Surrogate-model predictions

zincblende Si0.5Ge0.5 (space group F-43m), Li–vacancy complex (Li(i)–Va(Ge)), atomically ordered alloy
functional: ML-HSE06
remark: shallow levels aren't counted
transition level above valence band (+1/0): 0.09 eV

beta-Ga2O3 (space group C2/m), Cu–Al complex (Cu(i)–Al(Ga))
functional: ML-HSE06
remark: shallow levels aren't counted
transition level above valence band (+1/-1): 4.12 eV